Properties predicted by machine learning for known or invented materials:

Q: What does ML-r²SCAN give for the (0001) surface of TaMnGaC (P-3m1)?
A: The surface energy γ is 2.09 J/m2.

Task: estimate the ML-r²SCAN result for the (001) surface of RhTiIn (Pnma).
Answer: surface energy γ 1.50 J/m2

Q: What does ML-r2SCAN+rVV10 give for the (10-11) surface of Sc3Cu2Ga (P-3m1)?
A: The surface energy γ is 1.74 J/m2.

Task: estimate the ML-r²SCAN result for the (110) surface of SrCu2Sn2 (I4/mmm).
Answer: surface energy γ 0.81 J/m2

Task: estimate the ML-r2SCAN+rVV10 result for the (120) surface of KGdO2 (Pca2_1).
Answer: surface energy γ 0.86 J/m2

Task: estimate the ML-r2SCAN+rVV10 result for the (100) surface of Cd8Hg12Te5S15 (Pm).
Answer: surface energy γ 0.34 J/m2

Q: What does ML-r²SCAN give for the (111) surface of Ba2ZrTaO6 (Fm-3m)?
A: The surface energy γ is 1.52 J/m2.

Task: estimate the ML-r²SCAN result for the (211) surface of Ti2Ge (I4/mcm).
Answer: surface energy γ 1.99 J/m2

Task: estimate the ML-r²SCAN result for the (100) surface of NaBaSnTaO6 (F-43m).
Answer: surface energy γ 1.23 J/m2

Q: What does ML-r²SCAN give for the (001) surface of Gd10Tl4O3 (I4/mmm)?
A: The surface energy γ is 0.78 J/m2.

Task: estimate the ML-r²SCAN result for the (10-12) surface of Be2NbN3 (P-3m1).
Answer: surface energy γ 0.89 J/m2

Q: What does ML-r²SCAN give for the (0001) surface of SrSnWO6 (P312)?
A: The surface energy γ is 0.76 J/m2.